tetragonal Zr₆C₅N (space group P4/n), neutral vacant N site (Va_{N}), N-rich limit / ML-r²SCAN / formation energy E_f: 3.37 eV
glassy S-La (32 at.% La, balance S) / ML-r²SCAN+rVV10 (remark: a learned potential made the glass) / formation energy per atom (E_form): -1.89 eV atom⁻¹
tetragonal CaRh₂F₈ (calcium rhodium fluoride) (space group P4/mcc) / ML-r²SCAN / modulus of elasticity in shear: 28.5 GPa
glassy H-B-Ba-Ta (15 at.% B, 14 at.% Ba and 9 at.% Ta, balance H) / ML-r²SCAN (remark: a learned potential made the glass) / mass density (ρ): 5.50 g cm⁻³
Ca3Mg6SnGeGa3 (space group P4mm), (001) surface / ML-r²SCAN / surface formation energy: 0.67 J m⁻²
trigonal Sr₃Al₃Ge₂SbO₁₄ (space group P321), substitutional Li impurity at the Sr site (Li_{Sr}) / ML-HSE06 (remark: further charges may be stable) / (0/-1) CTL above the VBM: 1.05 eV
Sr3Hf2S7 (space group Cmcm) / ML-r²SCAN+rVV10 / modulus of elasticity in shear: 34.4 GPa
In₀.₅₆₂₅Ga₀.₄₃₇₅Sb/In₀.₅Ga₀.₅As₀.₈₇₅Sb₀.₁₂₅ heterojunction grown on GaSb(001) / ML-HSE06+SOC (remark: this method failed a lab check) / valence-band offset (In₀.₅₆₂₅Ga₀.₄₃₇₅Sb minus In₀.₅Ga₀.₅As₀.₈₇₅Sb₀.₁₂₅): 0.50 eV
orthorhombic ordered Ta₀.₅Nb₀.₅Ru₃ (space group Cmmm) / ML-r²SCAN / modulus of elasticity in shear: 134 GPa
orthorhombic V₆N₁₃ (vanadium nitride) (space group Imma), neutral vacant N site (Va_{N}), N-rich limit / ML-r²SCAN+U / formation energy E_f: -0.62 eV
cubic intermetallic CaPdTl (space group F4̄3m) / ML-r²SCAN / bulk modulus B_0: 57 GPa
hexagonal ThC (thorium carbide) (space group P6₃mc) / ML-r²SCAN / electron effective mass m*: 0.43 m_e
P6₃/mmc RhTe(101̄0)/Fm3̄m CaO(100), lattice match 2 / ML-r²SCAN+rVV10 with HSE06 band edges (remark: this method failed a lab check) / electron barrier height: 4.21 eV
Sb(0001) bonded to InTaO₄(1̄11) (wolframite type) / ML-r²SCAN+rVV10 (remark: this method failed a lab check) / interfacial cleavage energy: 0.39 J m⁻²
orthorhombic intermetallic LaSc₅Ru₆ (space group Immm), (0 1 5) surface plane / ML-r²SCAN / surface formation energy: 1.76 J m⁻²
tetragonal Cd₂Ga₂Te₇ (cadmium gallium telluride) (space group P4̄m2), substitutional N impurity at the Te site (N_{Te}) / ML-HSE06 (remark: further charges may be stable) / (0/-1) CTL above the VBM: 0.10 eV
glassy Ga-Bi-Y-O (cation ratio Ga:Bi:Y = 77:17:6) / ML-r²SCAN+rVV10 (remark: a learned potential made the glass) / Young modulus: 91 GPa
amorphous SiO2/HfO2 with an oxide layer of 75% Gd and 25% Na / ML-r²SCAN (remark: a learned potential made the glass; this method failed a lab check; the HfO2 is largely crystalline) / V_t shift: -0.849 V
monoclinic LiLa₂O₂(AsO₄) (space group C2) / ML-r²SCAN (remark: without LO-TO splitting) / highest-frequency Γ mode without LO–TO splitting: 820 cm⁻¹
amorphous As25Te41Se34 / ML-r²SCAN+D3 (remark: a learned potential made the glass) / formation energy per atom (ΔE_f): 0.06 eV atom⁻¹
interface between Nb₂Se₃ and O-terminated diamond(111) / ML-r²SCAN with HSE06 band edges (remark: this method failed a lab check) / electron barrier height: 3.30 eV
interface between NbAl₃ and Si(111), with segregated P / ML-r²SCAN / interfacial energy: 1.11 J m⁻²
monoclinic intermetallic TiCo₈Cu₂ (space group C2/m) / ML-r²SCAN / bare plasma frequency ω_pl: 4.09 eV
tetragonal Ti₅O₄ (titanium oxide) (space group I4/m), interchange of one O atom and one Ti atom, charge: 0 / ML-r²SCAN / close anti-site pair energy: 5.18 eV